Machine-learning estimates for known or invented materials:

According to ML-HSE06 + spin-orbit coupling, a CdSSe (Se fraction 0.875)/AlSb heterostructure (substrate: ZnTe(001)) (remark: this method failed a lab check) has a valence-band offset (first layer minus the second layer) of -1.25 eV. According to ML-HSE06 + spin-orbit coupling, an InGaAs (In fraction 0.375)/HgMgSe (Hg fraction 0.25) heterostructure (substrate: Al0.3125Ga0.6875Sb(110)) (remark: this method failed a lab check) has a valence-band offset (first layer minus the second layer) of 1.27 eV. According to ML-HSE06 + spin-orbit coupling, In0.4375Ga0.5625As/In0.375Al0.375Ga0.25As on GaAs(001) (remark: this method failed a lab check) has a valence-band offset (first layer minus the second layer) of 0.22 eV. According to ML-HSE06 + spin-orbit coupling, a Hg0.1875Mg0.8125S0.4375Se0.1875Te0.375/In0.375Al0.625As0.375Sb0.625 heterostructure (substrate: GaSb(001)) (remark: this method failed a lab check) has a valence-band offset (first layer minus the second layer) of -1.13 eV. At the ML-HSE06 + spin-orbit coupling level, a GaAsSb (Sb fraction 0.625)/InGaSb (In fraction 0.1875) heterostructure (substrate: InAs(001)) (remark: this method failed a lab check) shows a valence-band offset (first layer minus the second layer) of -0.15 eV. At the ML-HSE06 + spin-orbit coupling level, GaAs0.875Sb0.125/AlAs on AlAs0.6Sb0.4(001) (remark: this method failed a lab check) shows a valence-band offset (first layer minus the second layer) of 0.68 eV. At the ML-HSE06 + spin-orbit coupling level, a GaAsSb (Sb fraction 0.75)/GaSb heterostructure (substrate: AlAs0.1875Sb0.8125(001)) (remark: this method failed a lab check) shows a valence-band offset (first layer minus the second layer) of -0.08 eV. According to ML-HSE06 + spin-orbit coupling, an InAs/Al0.125Ga0.875As0.125Sb0.875 heterostructure (substrate: GaSb(001)) (remark: this method failed a lab check) has a valence-band offset (first layer minus the second layer) of -0.49 eV. At the ML-HSE06 + spin-orbit coupling level, a GaAs/Zn0.3125Mg0.6875S0.8125Te0.1875 heterostructure (substrate: Ge(110)) (remark: this method failed a lab check) shows a valence-band offset (first layer minus the second layer) of 1.35 eV. According to ML-HSE06 + spin-orbit coupling, Si0.6875Ge0.3125/ZnSe0.8125Te0.1875 on GaAs(110) (remark: this method failed a lab check) has a valence-band offset (first layer minus the second layer) of 0.75 eV. At the ML-HSE06 + spin-orbit coupling level, In0.375Al0.5625Ga0.0625As0.25Sb0.75/In0.375Al0.625Sb on GaSb(001) (remark: this method failed a lab check) shows a valence-band offset (first layer minus the second layer) of -0.17 eV. According to ML-HSE06 + spin-orbit coupling, a GaAsP (P fraction 0.1875)/HgZnS (Hg fraction 0.375) heterostructure (substrate: GaAs(110)) (remark: this method failed a lab check) has a valence-band offset (first layer minus the second layer) of 1.01 eV.